Estimates, from a fitted model

We study Zr0.95Ti0.05SiO4, whose ML-estimated band-gap energy is 6.19 eV.

Working with Cs3LaTa2S8? Remember its ML-estimated bandgap is 2.13 electronvolts.

V2SiS5 possesses an ML-estimated energy gap of 0.78 electron volts.

K0.5W0.03Ru0.97O2 has an ML-estimated energy gap of approximately 0.18 eV.

Property summary for Gd2.4Tb0.6Al0.5SiS7: ML-estimated band gap, 2.81 electronvolts.

The material of interest, BiV0.98Lu0.02O4, has an ML-estimated band gap of 2.41 eV.

One useful number: Cs3LiSn2O6 has an ML-estimated band gap energy of 4.0 eV.

The room-temperature ML-estimated band gap of Ho(CF4)3 comes to 9.3 electron volts.